Estimates from a network trained on simulations for materials that may not exist (not simulated directly):

| Crystal | Space group | Theory | θ_Debye [K] |
|---|---|---|---|
| Rb2AgPF6 | #166 | ML-r²SCAN+U | 210 |
| C14H7N4O12Cs | #2 | ML-r²SCAN+rVV10 | 238 |
| Au13Si2 | #2 | ML-r²SCAN | 131 |
| Ga2Cu2O5 | #62 | ML-r²SCAN | 495 |
| Zn2CrSbO6 | #12 | ML-r²SCAN+U | 532 |
| CaLaTi4Co4 | #229 | ML-r²SCAN | 326 |
| La4CBi2 | #139 | ML-r²SCAN | 200 |
| LaMo2GaN | Cmcm | ML-r²SCAN | 372 |
| Nb4AlC2As | P-6m2 | ML-r²SCAN | 556 |
| MgAl2Po4 | #82 | ML-r²SCAN+rVV10 | 159 |
| TcNb22 | #64 | ML-r²SCAN | 237 |
| BeZr4O9 | Cccm | ML-r²SCAN | 573 |
| Al3CuMoIr3 | #11 | ML-r²SCAN | 403 |
| CsSrI3 | #127 | ML-r²SCAN+rVV10 | 122 |
| Ca4Ti3O3(BO3)3(CO3) | P63 | ML-r²SCAN+U | 640 |
| LiMgAgSnTe4 | #6 | ML-r²SCAN+rVV10 | 154 |